Estimated by a model fitted to DFT

When a chromium–fluorine defect pair ($\mathrm{Cr_{i}}$–$\mathrm{F_{i}}$) in monoclinic Ga$_2$O$_3$ is calculated with surrogate HSE06 hybrid DFT (remark: shallow levels aren't counted), the transition level above valence band (0/-1) is 4.16 eV. We ran ML-estimated HSE06 hybrid DFT on a boron–magnesium defect pair (BHf–MgHf) in m-HfO$_2$ (remark: shallow levels aren't counted) and found that its transition level above valence band (-3/-4) is 5.64 eV.